Machine-learning estimates, not calculations

Q: What does ML-estimated r²SCAN+rVV10 give for pyrite-type PdSb$_{2}$(100) on antiperovskite Na$_{3}$OCl(100) (remark: this method failed a lab check: work of separation)?
A: The separation work is 1.09 J/m2.

Task: estimate the ML-estimated r²SCAN+rVV10 result for B2 ErMg(100) on α-Pt$_{2}$Si(100).
Answer: separation work 3.8 J/m2